These calculated values have been blurred a little, so none is exact

compound; case; functional; migration barrier in the (1̄ 0 2) plane [eV]
monoclinic HfO₂; indium diffusing interstitially, q = +3; approximate HSE06; 2.21